Machine-learning estimates for possibly hypothetical materials (not simulated directly)

At the ML-r2SCAN level, the (02-21) facet of La6NiIr2Pt (R3, rhombohedral) shows a work function φ of 2.6 eV.